Rough figures, taken from calculations and perturbed at random

3C-SiC (space group F4̄3m), Ge hopping between interstitial positions, neutral charge state; approximate DFT-r2SCAN; migration energy (Em) for three-dimensional transport 1.75 eV
monoclinic HfO₂ (space group P2₁/c), W–vacancy pair moving on the Hf sublattice, 2- charge state; approximate DFT-r2SCAN (remark: The r2SCAN search in the smaller supercell gave a path whose top lies 0.2 eV above this path's highest saddle in that same cell); migration barrier height along [0 0 1] 3.41 eV
α-quartz SiO₂ (space group P3₂21), As hopping between interstitial positions, 1+ charge state, unpaired electrons: 2; approximate DFT-r2SCAN (remark: The lowest form's or the saddle's largest moves, in the smaller cell and then in HSE06, add up to over 0.8 Å, so HSE06's value is less sure); migration barrier height along [0 0 1] 0.33 eV
β-Ga₂O₃ (space group C2/m), F–vacancy pair moving on the O sublattice, 3+ charge state; approximate DFT-r2SCAN (remark: The guest and the vacancy have formal charges of one sign, so they may repel, and be kept together only by the definition); migration barrier height along [0 1 0] 1.69 eV